Predictions of a model fitted to DFT for known or invented materials.

When a La3GaTe6(010) slab (space group Cmc21) (from the bulk band edges) is calculated with ML-r2SCAN+rVV10, the ionization energy is 5.56 eV.

When a Zn2NiV3O8(001) slab (space group C2) (from the bulk band edges) is calculated with ML-HSE, the ionization energy is 4.89 eV.

When a Mn2Cd3Se5(100) slab (space group I-4m2) (from the bulk band edges) is calculated with ML-HSE, the ionization energy is 6.39 eV.

When a CuZn2(PO4)2(100) slab (space group P-1) (from the bulk band edges) is calculated with ML-HSE, the ionization energy is 8.52 eV.